rhodium silicide Rh4Si3 (C2) / ML-DFT-r2SCAN / electrical resistivity at 300 K: 58 micro-ohm cm
IrCuGa (P-6m2) / ML-DFT-r2SCAN / electrical resistivity at 300 K: 9 micro-ohm cm
lanthanum cobalt iridium nitride La2CoIrN (P4/mmm) / ML-DFT-r2SCAN / electrical resistivity at 300 K: 23 micro-ohm cm
Hf2CuAs (P21/m) / ML-DFT-r2SCAN / electrical resistivity at 300 K: 31 micro-ohm cm
FeRh3Bi8 intermetallic (P31m) / ML-PBEsol with spin–orbit coupling / electrical resistivity at 300 K: 85 micro-ohm cm
ErZr2 intermetallic (Imma) / ML-DFT-r2SCAN / electrical resistivity at 300 K: 69 micro-ohm cm
iron iridium silicide FeIr3Si4 (P4mm) / ML-DFT-r2SCAN / electrical resistivity at 300 K: 23 micro-ohm cm
DyGa2In14 intermetallic (F-43m) / ML-DFT-r2SCAN / electrical resistivity at 300 K: 47 micro-ohm cm
Ta3VMo8 intermetallic (Immm) / ML-PBEsol with spin–orbit coupling / electrical resistivity at 300 K: 6 micro-ohm cm
niobium telluride NbTe3 (R-3m) / ML-DFT-r2SCAN / electrical resistivity at 300 K: 81 micro-ohm cm
Ba6Mn3In9IrPd14 (P4/mmm) / ML-DFT-r2SCAN / electrical resistivity at 300 K: 42 micro-ohm cm
HfNb3Al2C2 (P3m1) / ML-DFT-PBEsol / electrical resistivity at 300 K: 21 micro-ohm cm
Eu3Sc4Al7 intermetallic (P-3m1) / ML-DFT-r2SCAN / electrical resistivity at 300 K: 61 micro-ohm cm
MgMn4CuAu8 (R-3) / ML-DFT-r2SCAN / electrical resistivity at 300 K: 12 micro-ohm cm
HfInH2Rh3 (Cmcm) / ML-DFT-r2SCAN / electrical resistivity at 300 K: 25 micro-ohm cm
DyBTe (P-3m1) / ML-DFT-r2SCAN / electrical resistivity at 300 K: 63 micro-ohm cm
silver telluride AgTe3 (R-3m) / ML-DFT-PBEsol / electrical resistivity at 300 K: 26 micro-ohm cm
La4RuIn12 intermetallic (Im-3m) / ML-DFT-r2SCAN / electrical resistivity at 300 K: 37 micro-ohm cm
TaNb2Rh intermetallic (Ama2) / ML-DFT-PBEsol / electrical resistivity at 300 K: 27 micro-ohm cm
tungsten technetium carbide W3TcC4 (P-6m2) / ML-DFT-PBEsol / electrical resistivity at 300 K: 11 micro-ohm cm
Zn3Cu2Ni4Pd18 intermetallic (R3) / ML-DFT-r2SCAN / electrical resistivity at 300 K: 14 micro-ohm cm
Y2Hf2BeGe4Ru (P-3c1) / ML-DFT-r2SCAN / electrical resistivity at 300 K: 51 micro-ohm cm
palladium tin arsenide Pd5SnAs (Cm) / ML-DFT-r2SCAN / electrical resistivity at 300 K: 23 micro-ohm cm
TiMn5 intermetallic (F-43m) / ML-DFT-r2SCAN / electrical resistivity at 300 K: 111 micro-ohm cm
Zr9Nb3Al2In4 (P-62m) / ML-DFT-r2SCAN / electrical resistivity at 300 K: 116 micro-ohm cm
LuV2Cu2Ge6Pt2 (I4/mmm) / ML-DFT-PBEsol / electrical resistivity at 300 K: 69 micro-ohm cm
Ti2Ta3 intermetallic (R-3m) / ML-PBEsol with spin–orbit coupling / electrical resistivity at 300 K: 70 micro-ohm cm
Zn5O6Bi (I4mm) / ML-DFT-r2SCAN / electrical resistivity at 300 K: 46 micro-ohm cm
Er2Pd5Au5 intermetallic (C2/m) / ML-DFT-r2SCAN / electrical resistivity at 300 K: 11 micro-ohm cm
yttrium manganese carbide Y2MnC2 (Pnma) / ML-DFT-r2SCAN / electrical resistivity at 300 K: 68 micro-ohm cm
aluminum titanium nitride AlTi15N16 (Im-3m) / ML-DFT-r2SCAN / electrical resistivity at 300 K: 27 micro-ohm cm
rhodium germanide Rh2Ge (Pnma) / ML-DFT-r2SCAN / electrical resistivity at 300 K: 60 micro-ohm cm